Output of a DFT surrogate for possibly hypothetical materials (not first-principles results).

When V3TcFe2 (P4/mmm) is calculated with ML-DFT (r2SCAN), the plasma frequency along the direction where it is lowest is 3.98 eV.
When Os(0001) on CaMoO4(001) (scheelite structure) is calculated with ML-r2SCAN+rVV10, the vertical distance across the interface is 1.98 Å.
When La$_{4}$PS$_{3}$Cl$_{3}$ (P6$_{3}$mc) is calculated with ML-DFT (r2SCAN), the maximum piezoelectric strain constant in shear is 12.9 pC/N.
When Sr$_{2}$CoSe$_{3}$ (Pnma) is calculated with ML-DFT (r2SCAN), the magnon bandwidth W is 41 meV.